Rough figures, taken from calculations and perturbed at random

beta-Si3N4, (C_Si + O_i) complex by approximate HSE06 (remark: C_Si–O_i(+2) can rearrange into a lower defect; C_Si–O_i(0) can rearrange into a lower defect; C_Si–O_i can rearrange into a lower defect; the host may rearrange around C_Si–O_i(+2)) => (2+/0) charge transition level above the VBM 0.14 eV
tetragonal SrTiO3 (I4/mcm), (V_Sr + H_i) complex by approximate HSE06 (remark: sensitive to the host's soft mode; the perfect host can distort, which the reference lacks; the host may rearrange around v_Sr(0)) => association energy (energy cost of separating the pair) for neutral pair from neutral constituents 3.03 eV
4H-SiC, (As_Si + N_C) complex by approximate HSE06 => association energy (energy cost of separating the pair) for (As_Si-N_C)^{2+} formed from As_Si^{1+} + N_C^{1+} -1.13 eV
HfO2 (Pca2_1), (Sc_Hf + Si_Hf) complex by approximate HSE06 => (1-/2-) charge transition level below the CBM 0.98 eV
InGaZnO4 (P2/m), (Al_Ga + F_O) complex, ordered alloy by approximate HSE06 => association energy (energy cost of separating the pair) for neutral pair from neutral constituents 0.49 eV
C (Fd-3m), interstitial calcium (Ca_i) diffusion, diamond-cubic, charge state +2, unpaired electrons: 2 by approximate r²SCAN (remark: In r2SCAN a form with the displaced host atom further from the guest, or the host further rearranged, lies up to 0.6 eV below the lowest compact form; If the spin changes on the way, to 0 unpaired electrons, the barrier in r2SCAN could be as low as 2.29 eV, or lower if opposite spins part; If the spin changes on the way, to 0 unpaired electrons, the barrier in HSE06 could be as low as 2.50 eV, or lower if opposite spins part) => barrier to long-range migration in three dimensions 2.83 eV
wurtzite GaN (P6_3mc), (As_N + V_Ga) complex by approximate HSE06 (remark: As_N–v_Ga(0) can rearrange into a lower defect; As_N–v_Ga can rearrange into a lower defect) => association energy (energy cost of separating the pair) for neutral pair from neutral constituents 4.23 eV
rutile TiO2 (P4_2/mnm), (F_O + Mg_Ti) complex by approximate HSE06 (remark: sensitive to the host's soft mode) => association energy (energy cost of separating the pair) for neutral pair from neutral constituents 3.29 eV